# Estimates from a network trained on simulations (not simulated directly)

Crystal	Method	Remark	Work of separation [J/m²]
orthorhombic Ag$_{2}$BaSnS$_{4}$(001) grown on orthorhombic Bi$_{2}$GeO$_{5}$(110)	ML-r2SCAN+rVV10	this method failed a lab check	0.57
NiAl(110)/corundum-structured Ga$_{2}$O$_{3}$(01−12) stack	ML-r2SCAN+rVV10	this method failed a lab check	1.69